Li6Hf2O7 (P-1) / ML-r2SCAN+rVV10 / compression modulus: 110 GPa
rhombohedral Ti6HgB8C (R-3m, no. 166) / ML-r2SCAN, quasi-harmonic to first order / direction-averaged linear expansion coefficient α_L(300 K) computed with the r2SCAN functional: 6.7 ×10⁻⁶ K⁻¹
melt-quenched amorphous Ta0.62Hf0.38O1.95N0.24 / ML-r2SCAN with HSE06's shift (remark: a learned potential made the glass; this method failed a lab check) / estimated E_g (Tauc): 4.03 eV
melt-quenched amorphous GeO2–PbO–B2O3–Al2O3 (60.6 mol% GeO2, 25.1 mol% PbO, 12 mol% B2O3, 2.3 mol% Al2O3) / ML-r2SCAN+rVV10 (remark: a learned potential made the glass) / volumetric mass density: 4.77 g/cm3
hexagonal Zr9Nb4O3(11-23) slab (P63/mmc, no. 194) / ML-DFT-r2SCAN / H adsorption energy (r2SCAN): -1.36 eV
RbLuS2(0001) [R-3m] with a Co2Si(100) [Pnma] overlayer / ML-r2SCAN+rVV10 (remark: this method failed a lab check) / work of separation: 0.45 J m-2
NaLiGa4Te4As2 (P63mc) / ML-r2SCAN+rVV10 / CBM effective mass: 0.144 m_0
orthorhombic Li2MnGeO4 (Pmn21, no. 31), at T = 300 K / ML-r2SCAN+U / isotopically pure κ_ph: 12.8 W/(m·K)